FePt (space group P2/m), neutral Pt vacancy, Pt-rich; ML-DFT (r2SCAN); defect formation energy 1.9 eV